Neural-network predictions:

With ML-r2SCAN, we obtain for the (121) surface of Pd4Ag (space group Immm) a work function Φ of 5.05 eV.
With ML-r2SCAN+rVV10, we obtain for a-Zr-Al-B-P-O (cation ratio Zr:Al:B:P = 34:29:24:13) (remark: a learned potential made the glass) a formation energy per atom of -3.11 eV per atom.
Calculations on Pa₃P₄ (space group P-62m) with ML-r2SCAN yield a compression modulus of 124 GPa.
Calculations on the (001) surface of Sc2Mo5Ge2 (space group P4/mmm) with ML-RPBE yield a ΔE_CH₃* (RPBE) of 0.60 eV.
Calculations on bilayer Sr2CoO2I2 with ML-r2SCAN+rVV10 (remark: this method failed a lab check) yield a W_sep of 0.281 J/m^2.
Calculations on ScTi₂B (space group P4₂/n) with ML-r2SCAN yield a formation energy per atom of -0.30 eV per atom.
With ML-r2SCAN, we obtain for the a-Al₂O₃–crystalline NbWC₂ interface, interfacial oxygen 4.5 nm⁻² (remark: a learned potential made the glass) an unrelaxed work of separation of 2.05 J/m^2.
With ML-r2SCAN, we obtain for a-Zn-B-Hf-O (cation ratio Zn:B:Hf = 67:18:15) (remark: a learned potential made the glass) an ε(0) of 12.6.
With ML-r2SCAN with HSE06 band edges, we obtain for a C-on-O substitution in silver aluminate (space group R-3m) (remark: further charges may be stable) a (+/0) thermodynamic transition level above the valence band edge of 0.86 eV.
With ML-HSE06 with spin–orbit coupling, we obtain for the junction between AlₓGa₁₋ₓAs (x = 0.125) and In₀.₁₂₅Al₀.₈₇₅As₀.₉₃₇₅Sb₀.₀₆₂₅, (001) orientation, at the in-plane lattice constant of GaAs (remark: this method failed a lab check) a conduction band offset of the second layer with respect to the first layer of 0.02 eV.
With ML-HSE06 with spin–orbit coupling, we obtain for the junction between In₀.₆₂₅Al₀.₁₈₇₅Ga₀.₁₈₇₅As and GaAs₁₋ₓSbₓ (x = 0.1875), (001) orientation, at the in-plane lattice constant of In₀.₁₈₇₅Ga₀.₈₁₂₅P (remark: this method failed a lab check) a conduction band offset of the second layer with respect to the first layer of 0.35 eV.
Calculations on the junction between Cd₀.₆₂₅Mg₀.₃₇₅Se₀.₈₇₅Te₀.₁₂₅ and GaAs₁₋ₓPₓ (x = 0.5), (110) orientation, at the in-plane lattice constant of Hg₀.₁₈₇₅Mg₀.₈₁₂₅Se with ML-HSE06 with spin–orbit coupling (remark: this method failed a lab check) yield a conduction band offset of the second layer with respect to the first layer of -0.15 eV.
Calculations on V₂FeNiSn₂ (space group I-42d) with ML-r2SCAN yield an electron band mass of 1.01 mₑ.
Calculations on the Hf₄Fe₄Si₇(100) surface (space group I4/mmm) with ML-r2SCAN yield a work function Φ of 4.36 eV.
Calculations on C10H6CuN4FeS4 (space group P42/mmc) with ML-r2SCAN+rVV10 yield an electron band mass of 19.3 mₑ.
Calculations on K₄ZrTiF₁₂ (space group Cc) with ML-r2SCAN0 yield a static dielectric constant κ of 7.7.
With ML-r2SCAN+rVV10, we obtain for the zircon-type YVO₄(110)–Zr(0001) interface (remark: this method failed a lab check) an ideal work of separation of 2.42 J/m^2.
Calculations on Cu₁₆MnGa₆ZrB₈S₃₂ (space group P-4) with ML-GW (G0W0 from r2SCAN) yield a predicted band gap of 1.36 eV.
With ML-r2SCAN+rVV10, we obtain for the BN(0001) (layered boron nitride type)–CuAu(101) interface (remark: this method failed a lab check) an ideal work of separation of 0.45 J/m^2.
With ML-r2SCAN, we obtain for BaIrN₅ (space group P-1) a predicted band gap of 0.07 eV.
Calculations on CsLiMnCl₆ (space group P312) with ML-r2SCAN+U+rVV10 yield a formation energy per atom of -1.54 eV per atom.
Calculations on the Ti₃Fe(010) surface (space group Immm) with an ML model of the study of adsorption in HSE06 (starting from r2SCAN+rVV10's structures) yield a S adsorption energy (HSE06) of -3.66 eV.
With ML-r2SCAN, we obtain for Mn₅Co₆Si (space group Immm) a bare plasma frequency ωpl of 2.53 eV.
Calculations on PdSb on diamond(110) with ML-r2SCAN with HSE06 band edges (remark: this method failed a lab check) yield a ΦBn of 4.05 eV.
With ML-r2SCAN, we obtain for Y₃HfCu₆Si₂ (space group Immm) a shear modulus G of 52 GPa.
With ML-r2SCAN, we obtain for Zn₄Ge₁₃Pt₃ (space group P4/mmm) a compression modulus of 92 GPa.
Calculations on the Be₃MoN₄(110) surface (space group I-42m) with ML-r2SCAN yield a surface energy of 1.65 J/m^2.
Calculations on a Mg-on-Cu substitution in CZTS (space group Pmn2₁) (growth conditions giving the lowest defect formation energy) with ML-r2SCAN with HSE06 band edges (remark: further charges may be stable) yield a defect formation enthalpy with the Fermi energy at midgap of 0.57 eV.
With ML-HSE06, we obtain for the C₁₇H₁₁NO₄(001) surface (space group P-1) (from the bulk band edges) an ionization energy of 5.89 eV.
Calculations on BaGeF₆(11-20) on top of CdTe(110) with ML-r2SCAN+rVV10 (remark: this method failed a lab check) yield an ideal work of separation of 0.23 J/m^2.
With ML-HSE06, we obtain for a neutral S vacancy in Ag2CdGeS4 (space group Pmn21) (S-rich) an energy of formation of 1.91 eV.
Calculations on Ca2NbV2Zn (space group P63/mcm) with ML-r2SCAN yield an intraband plasma energy at the r2SCAN level of 2.32 eV.